ML-HSE06 gives a Cu-on-Mg substitution (Cu_Mg) in tetragonal As4 Mg1 Sn2 Zn1 [I-4] (remark: further charges may be stable) an acceptor ionization energy (0/-1) of 0.18 eV. ML-HSE06 predicts that a N-on-S substitution (N_S) in hexagonal Ge1 S2 [P63mc] (remark: further charges may be stable) has an acceptor ionization energy (0/-1) of 0.95 eV. ML-HSE06 predicts that a N-on-S substitution (N_S) in tetragonal Cu1 Ga1 Mg2 S4 [I-42m] (remark: further charges may be stable) has an acceptor ionization energy (0/-1) of 1.03 eV. ML-r²SCAN+rVV10 with HSE06 band edges predicts that Ti vacancy in Ti2PdS6 [C2/m] (remark: further charges may be stable) has an acceptor ionization energy (0/-1) of 0.22 eV. ML-DD-RSH-CAM predicts that a vanadium-on-Li substitution in orthorhombic H1 I1 Li2 O1 [Pnma] (remark: further charges may be stable) has an acceptor ionization energy (0/-1) of 6.35 eV. ML-r²SCAN with HSE06 band edges predicts that a vanadium-on-Ge substitution in monoclinic Ge1 O2 [Cc] (remark: further charges may be stable) has an acceptor ionization energy (0/-1) of 4.85 eV. ML-HSE06 predicts that N on S's site in Ag2BeSnS4 [I-4] (remark: further charges may be stable) has an acceptor ionization energy (0/-1) of 0.60 eV. ML-HSE06 gives Mn on Ga's site in InGa2Sb3 [Cc] (remark: further charges may be stable) an acceptor ionization energy (0/-1) of 0.01 eV. ML-DD-RSH-CAM gives a Pt-on-O substitution (Pt_O) in monoclinic Ba3 Mo1 O18 Sn3 Te2 [P21] (remark: further charges may be stable) an acceptor ionization energy (0/-1) of 4.46 eV. ML-DD-RSH-CAM predicts that the F vacancy (V_F) in monoclinic As1 F1 S1 [P21/m] (remark: further charges may be stable) has an acceptor ionization energy (0/-1) of 3.00 eV. ML-HSE06 gives the S vacancy (V_S) in orthorhombic Cl9 Cs5 S4 Sc2 [Immm] (remark: further charges may be stable) an acceptor ionization energy (0/-1) of 2.54 eV. ML-r²SCAN with HSE06 band edges gives an O-on-P substitution (O_P) in orthorhombic Fe2 Mo1 P12 [Pbcn] (remark: further charges may be stable) an acceptor ionization energy (0/-1) of 0.69 eV. ML-r²SCAN+rVV10 with HSE06 band edges gives a La-on-Ni substitution (La_Ni) in cubic In1 Ni1 Ta1 [F-43m] (remark: further charges may be stable) an acceptor ionization energy (0/-1) of 0.47 eV. ML-r²SCAN with HSE06 band edges gives the Ti vacancy (V_Ti) in tetragonal Ca2 O4 Ti1 [P4322] (remark: further charges may be stable) an acceptor ionization energy (0/-1) of 1.74 eV. ML-HSE06 gives interstitial H (H_i) in orthorhombic O5 Sc2 Sr2 [Imma] (remark: further charges may be stable) an acceptor ionization energy (0/-1) of 2.99 eV. ML-HSE06 gives a S-on-In antisite defect (S_In) in monoclinic Ag1 In1 S1 Se1 [Cc] (remark: further charges may be stable) an acceptor ionization energy (0/-1) of 0.69 eV. ML-HSE06 predicts that a vanadium-on-Ga substitution in orthorhombic Ga2 Ge1 O5 [Cmcm] (remark: further charges may be stable) has an acceptor ionization energy (0/-1) of 4.28 eV. ML-r²SCAN with HSE06 band edges gives a N-on-O substitution (N_O) in trigonal Ge1 In1 O3 [P-31m] (remark: further charges may be stable) an acceptor ionization energy (0/-1) of 1.76 eV. ML-HSE06 gives the O vacancy (V_O) in monoclinic Hf1 La2 O5 [C2/c] (remark: further charges may be stable) an acceptor ionization energy (0/-1) of 5.07 eV. ML-HSE06 gives a Rh-on-Sb substitution (Rh_Sb) in cubic Pd1 Sb1 Y1 [F-43m] (remark: further charges may be stable) an acceptor ionization energy (0/-1) of 0.11 eV. ML-HSE06 predicts that N on O's site in Ba3TiMoO8 [R3m] (remark: further charges may be stable) has an acceptor ionization energy (0/-1) of 1.84 eV. ML-r²SCAN+rVV10 with HSE06 band edges predicts that Li on Rb's site in Rb2PuSe3 [C2/m] (remark: further charges may be stable) has an acceptor ionization energy (0/-1) of 1.23 eV. ML-DD-RSH-CAM gives a C-on-Sb substitution (C_Sb) in rhombohedral F6 Na1 Sb1 [R-3] (remark: further charges may be stable) an acceptor ionization energy (0/-1) of 6.62 eV. ML-r²SCAN+rVV10 with HSE06 band edges gives an Al-on-Sn substitution (Al_Sn) in rhombohedral S2 Sn1 [R-3m] (remark: further charges may be stable) an acceptor ionization energy (0/-1) of 0.67 eV.